Properties predicted by machine learning for materials that may not exist (not simulated directly)

compound; space group; method; result
HfPa2AlGaGe5; P-3m1; ML-DFT (r2SCAN); θD 288 K
YAlO2Te; P4mm; ML-DFT (r2SCAN); vibrational contribution to the free energy at 298 K 24 meV/atom